A fitted model's guesses for materials that may not exist (not calculations).

Task: estimate the ML-DFT (r2SCAN) result for amorphous Ti58Se42 oxynitride with 36% N (remark: a learned potential made the glass).
Answer: energy of formation per atom -1.67 eV atom⁻¹

Q: What does ML-DFT (r2SCAN) give for a single Zr ↔ Sr site swap in SrZrN2 (I41/amd) (charge: 0)?
A: The site-exchange energy for two neighboring atoms is 0.82 eV.

Task: estimate the ML-DFT (r2SCAN) result for Cu9Ag (Cmmm).
Answer: shear modulus μ 48.9 GPa

Q: What does ML-r2SCAN+rVV10 give for a TiTe2 contact to ML SnS?
A: The W_ad (unrelaxed) is 0.33 J m⁻².

Q: What does ML-r2SCAN+rVV10 give for Pmmn Cu3Ge(100) on P63/mmc InGaO3(10-12) (remark: this method failed a lab check)?
A: The work of separation is 1.34 J m⁻².

Q: What does ML-DFT (r2SCAN) give for Ba-doped W at 600 K?
A: The free energy of solute segregation to grain boundaries is -3.08 eV.

Task: estimate the ML-DFT (r2SCAN) result for Na2AuAs(001) surface (Cmcm).
Answer: surface energy γ 0.43 J m⁻²

Task: estimate the ML-HSE06 + spin-orbit coupling result for a GaAs1−xPx (x = 0.3125)/ZnSe heterostructure (substrate: Hg0.625Mg0.375Se(110)) (remark: this method failed a lab check).
Answer: CBO (ZnSe − GaAs0.6875P0.3125) 0.29 eV

Task: estimate the ML-DD-RSH-CAM result for a Ba self-interstitial in SrBaSi (Pnma) (remark: further charges may be stable).
Answer: donor level (+/0) above E_v 0.49 eV

Task: estimate the ML-DFT (r2SCAN) result for (NH4)2NaRh(NO2)6 (Fm-3).
Answer: bulk modulus B_0 27.8 GPa

Task: estimate the ML-r2SCAN with HSE06 band edges result for a vacancy on the O sublattice in FeTiSbO6 (Cm) (remark: further charges may be stable).
Answer: donor level (+/0) above E_v 2.54 eV

Task: estimate the ML-r2SCAN with HSE06 band edges result for AlGaN2(000-1) covered by Er3Si5 (remark: this method failed a lab check; 4f levels left out).
Answer: barrier height Φ_Bn 1.17 eV

Q: What does ML-r2SCAN+rVV10 with HSE06 band edges give for Pb(111) on top of LiTaO3(11−20) (lithium niobate structure)?
A: The barrier height Φ_Bn is 0.94 eV.

Q: What does ML-hybrid DFT (HSE06) give for CaY7C3Se5 (R-3m)?
A: The predicted electronic band gap is 0.00 eV.

Q: What does ML-optB86b-vdW give for ScIr2Ga7(103) surface (I4/mmm)?
A: The surface energy γ is 1.32 J m⁻².

Task: estimate the ML-DFT (r2SCAN) result for a single Pt ↔ Sc site swap in ScPt2B (P6222) (charge: 0).
Answer: site-exchange energy for two neighboring atoms 3.87 eV

Q: What does ML-HSE06 + spin-orbit coupling give for a Zn0.4375Mg0.5625S0.6875Te0.3125/Si heterostructure (substrate: ZnSe(001)) (remark: this method failed a lab check)?
A: The VBO (Zn0.4375Mg0.5625S0.6875Te0.3125 − Si) is -0.66 eV.

Task: estimate the ML-DFT (r2SCAN) result for CaAg2 (Cccm).
Answer: bulk resistivity at room temperature 8.3 μΩ-cm

Q: What does ML-r2SCAN with HSE06's shift give for amorphous As27Ge7Si5Se61 (remark: a learned potential made the glass; this method failed a lab check)?
A: The predicted E_Tauc is 1.70 eV.

Q: What does ML-r2SCAN+rVV10 give for bilayer MgPTe3 (remark: this method failed a lab check)?
A: The work of separation is 0.247 J m⁻².

Task: estimate the ML-hybrid DFT (HSE06) result for Rb2TiSi8Se3O16 (Cc).
Answer: predicted electronic band gap 3.67 eV

Q: What does ML-DFT (r2SCAN) give for La3Al2Ir2 (Immm)?
A: The unscreened plasma frequency is 3.03 eV.

Task: estimate the ML-r2SCAN+rVV10 result for VN(100) on a BiOCl(001) substrate (remark: this method failed a lab check).
Answer: work of separation 0.47 J m⁻²

Q: What does ML-r2SCAN+rVV10 give for LiZnAlTe3 (Cm) (temperature: 300 K)?
A: The isotopically pure κ_ph is 8.3 W/(m K).

Task: estimate the ML-r2SCAN+rVV10 result for amorphous S58La42 oxynitride with 62% N (remark: a learned potential made the glass).
Answer: ρ 4.81 g cm⁻³

Q: What does ML-r2SCAN+rVV10 give for Ba2GeBr6 (F222)?
A: The predicted electronic band gap is 3.56 eV.

Task: estimate the ML-r2SCAN+rVV10 result for monolayer Bi2Te3 on Ag(110).
Answer: W_ad (unrelaxed) 0.84 J m⁻²

Q: What does ML-DFT (r2SCAN) give for ErIr2Pt (P4/mmm)?
A: The formation energy from the elements is -0.75 eV atom⁻¹.

Task: estimate the ML-r2SCAN+rVV10 result for Cs4Sr2TiP4 (Cc).
Answer: average electron effective mass 1.57 m₀

Task: estimate the ML-DFT (r2SCAN) result for Cs8SnGe6O18 (R-3m).
Answer: static dielectric constant κ 9.0

Task: estimate the ML-r2SCAN with HSE06 band edges result for substitutional Mn on the Sn site in TiSnO4 (I41md) (at the chemical potential limit most favorable to the defect) (remark: further charges may be stable).
Answer: defect formation energy E^f for a mid-gap Fermi level -0.01 eV

Q: What does ML-r2SCAN+rVV10 give for a TiC(100) contact to ML Sb2Te3?
A: The W_ad (unrelaxed) is 0.48 J m⁻².